Calculated results with some random noise added

1. crystalline InGaZnO4, with Ga and Zn ordered in rows, Li_Zn substitution paired with Li at a Zn site: approximate HSE06 (remark: the host may rearrange around Li_Zn–Li_Zn(0)) energy gain upon Li_Zn(0) + Li_Zn(0) → Li_Zn–Li_Zn(0) 0.76 eV
2. low quartz (SiO2), B on Si's site next to Zr on Si's site: approximate HSE06 binding energy when E_F lies at mid-gap 0.34 eV
3. 3C-SiC, vanadium atom occupying a silicon lattice site: approximate HSE06 transition level ε(0/-1) measured from the VBM 2.05 eV
4. cubic AlAs, first-neighbour pair formed by the V_Al defect and the As monovacancy: approximate HSE06 (remark: v_Al can rearrange into a lower defect) binding energy (positive if they attract) (v_Al(-3) + v_As(+1) → v_Al–v_As(-2)) 2.6 eV